According to ML-r2SCAN, a-Zr34Co28Ti23Al15 (at.%) (remark: a learned potential made the glass; the modulus is about 15% above a fully relaxed glass's) has an E-modulus of 98 GPa.

According to ML-r²SCAN+rVV10, non-crystalline (La2O3)0.215(Nb2O5)0.174(TiO2)0.333(TeO2)0.278 (remark: a learned potential made the glass) has an E-modulus of 73 GPa.

At the ML-r²SCAN+rVV10 level, non-crystalline Ga16Ge50Te34 (at.%) (remark: a learned potential made the glass) shows an E-modulus of 48.1 GPa.

At the ML-r²SCAN+rVV10 level, amorphous Ge17Ag22Te61 (remark: a learned potential made the glass) shows an E-modulus of 31.0 GPa.

At the ML-r²SCAN+rVV10 level, non-crystalline (Al2O3)0.517(Y2O3)0.178(TiO2)0.305 (remark: a learned potential made the glass) shows an E-modulus of 134 GPa.

According to ML-r²SCAN+rVV10, amorphous Zr65Ta30Al5 oxide (remark: a learned potential made the glass) has an E-modulus of 125 GPa.

At the ML-r²SCAN+rVV10 level, non-crystalline SiO2–SrO (82 mol% SiO2, 18 mol% SrO) (remark: a learned potential made the glass) shows an E-modulus of 62 GPa.

According to ML-r²SCAN+rVV10, non-crystalline N49Si35C16 (2.362 g/cc) (remark: a learned potential made the glass) has an E-modulus of 172 GPa.

At the ML-r²SCAN+rVV10 level, non-crystalline Al0.48Mg0.41Y0.11O0.65N0.43 (remark: a learned potential made the glass) shows an E-modulus of 146 GPa.

At the ML-r²SCAN+rVV10 level, non-crystalline Al67C9H24 (at.%, 2.323 g/cc) (remark: a learned potential made the glass) shows an E-modulus of 114 GPa.

According to ML-r²SCAN+rVV10, amorphous B48W31Nb21 oxide (remark: a learned potential made the glass) has an E-modulus of 38.3 GPa.

According to ML-r²SCAN+rVV10, non-crystalline Ge31Te24Se45 (at.%) (remark: a learned potential made the glass) has an E-modulus of 17.6 GPa.

At the ML-r²SCAN+rVV10 level, non-crystalline Si0.55Al0.45O0.76N0.68 (remark: a learned potential made the glass) shows an E-modulus of 177 GPa.

According to ML-r²SCAN+rVV10, amorphous In51Ga5Te44 (remark: a learned potential made the glass) has an E-modulus of 32.3 GPa.

According to ML-r²SCAN+rVV10, non-crystalline Si0.59La0.25Al0.16O0.97N0.55 (remark: a learned potential made the glass) has an E-modulus of 113 GPa.

According to ML-r²SCAN+rVV10, non-crystalline (In2O3)0.524(MgO)0.387(Nb2O5)0.089 (remark: a learned potential made the glass) has an E-modulus of 109 GPa.